Estimated by a model fitted to DFT

ML-predicted r²SCAN+rVV10 gives hexagonal Cd(0001) with a C40 TaGe2(0001) overlayer a separation work of 1.66 J m-2.
ML-predicted r²SCAN+rVV10 predicts that hexagonal AgCoO2(0001) with an α-Al(100) overlayer (remark: this method failed a lab check: work of separation) has a separation work of 2.37 J m-2.
ML-predicted r²SCAN+rVV10 predicts that rhombohedral Ti8C5(01-15) with an orthorhombic Cu2GeTe3(010) overlayer has a separation work of 2.07 J m-2.
ML-predicted r²SCAN+rVV10 predicts that bcc Na(110) with a cubic YPt3(100) overlayer has a separation work of 2.03 J m-2.
ML-predicted r²SCAN+rVV10 gives orthorhombic Na3AgO2(110) with a cubic CdS(100) overlayer a separation work of 1.12 J m-2.
ML-predicted r²SCAN+rVV10 predicts that rock-salt InTe(111) with an orthorhombic perovskite SrRuO3(100) overlayer has a separation work of 1.5 J m-2.
ML-predicted r²SCAN+rVV10 predicts that Fm-3m LiF(100) on Cmc21 Si2N2O(110) has a separation work of 1.04 J m-2.
ML-predicted r²SCAN+rVV10 predicts that Pm-3m ThTe(111) on Fm-3m Co2FeSi(100) has a separation work of 3.65 J m-2.
ML-predicted r²SCAN+rVV10 gives tetragonal InGaP2(100) [zincblende (110)] with a cubic YPt3(100) overlayer (remark: this method failed a lab check: work of separation) a separation work of 3.36 J m-2.
ML-predicted r²SCAN+rVV10 predicts that Pm-3m SrHg(110) on P42/mnm SnO2(110) (remark: this method failed a lab check: work of separation) has a separation work of 2.13 J m-2.
ML-predicted r²SCAN+rVV10 gives cubic GaAs(100) with a cubic GaP(100) overlayer a separation work of 2.56 J m-2.
ML-predicted r²SCAN+rVV10 predicts that orthorhombic Cu2GeTe3(101) with a B2 TiTc(111) overlayer has a separation work of 3.69 J m-2.
ML-predicted r²SCAN+rVV10 predicts that Im-3m Na(100) on Pm-3m VTc(100) has a separation work of 1.35 J m-2.
ML-predicted r²SCAN+rVV10 predicts that orthorhombic Sr2PdO3(001) with a cubic C(110) overlayer has a separation work of 0.69 J m-2.
ML-predicted r²SCAN+rVV10 predicts that zircon-type TbVO4(100) with a hexagonal Pm(0001) overlayer (remark: this method failed a lab check: work of separation) has a separation work of 2.28 J m-2.
ML-predicted r²SCAN+rVV10 gives P63/mmc Cd(0001) on Cmcm CrB(021) a separation work of 2.56 J m-2.
ML-predicted r²SCAN+rVV10 predicts that cubic Yb(100) with a hexagonal Ti(10-11) overlayer has a separation work of 2.19 J m-2.
ML-predicted r²SCAN+rVV10 predicts that cubic Ir(111) with a hexagonal Ru7B3(0001) overlayer has a separation work of 5.18 J m-2.
ML-predicted r²SCAN+rVV10 gives the Sr-terminated SrSnO3(010)–La(111) interface (remark: this method failed a lab check: a work of adhesion's change between two substrates) an ideal work of separation (W_sep) of 1.44 J m-2.
ML-predicted r²SCAN+rVV10 gives P-62m TaN(10-10) on P4/mmm CoPt(100) a separation work of 4.27 J m-2.
ML-predicted r²SCAN+rVV10 predicts that cubic GaN(110) with a SiC(100) (F-43m) overlayer has a separation work of 2.98 J m-2.
ML-predicted r²SCAN+rVV10 gives tetragonal AlInAs2(001) [zincblende (100)] with an orthorhombic CuTe(001) overlayer (remark: this method failed a lab check: work of separation) a separation work of 0.37 J m-2.
ML-predicted r²SCAN+rVV10 gives the SnO(001)–Hf(0001) interface (remark: this method failed a lab check: a work of adhesion's change between two substrates) an ideal work of separation (W_sep) of 1.55 J m-2.
ML-predicted r²SCAN+rVV10 gives P-62m TaN(10-11) on Fd-3m ZrW2(100) a separation work of 4.27 J m-2.
ML-predicted r²SCAN+rVV10 predicts that cubic Nb3Pt(110) with a β-Mo2N(101) overlayer has a separation work of 5.22 J m-2.
ML-predicted r²SCAN+rVV10 gives the Ta3N5(011)–TiAl(101) interface (remark: this method failed its lab check) an ideal work of separation (W_sep) of 2.4 J m-2.
ML-predicted r²SCAN+rVV10 gives rhombohedral RbHoS2(10-14) with a face-centered cubic Ag(110) overlayer (remark: this method failed a lab check: work of separation) a separation work of 0.96 J m-2.
ML-predicted r²SCAN+rVV10 predicts that I41/a BaMoO4(001) on P4/nmm ThOSe(001) has a separation work of 0.88 J m-2.
ML-predicted r²SCAN+rVV10 gives the Li2O(111)–Ni(111) interface (remark: this method failed a lab check: a work of adhesion's change between two substrates) an ideal work of separation (W_sep) of 0.73 J m-2.
ML-predicted r²SCAN+rVV10 predicts that tetragonal Ta2B(211) with an orthorhombic PtGe2(110) overlayer has a separation work of 3.02 J m-2.
ML-predicted r²SCAN+rVV10 predicts that cubic CsCl(100) with a cubic MgAl2O4(100) overlayer has a separation work of 1.16 J m-2.
ML-predicted r²SCAN+rVV10 predicts that rhombohedral CsICl2(10-11) with a hexagonal Tm(10-11) overlayer (remark: this method failed a lab check: work of separation) has a separation work of 2.81 J m-2.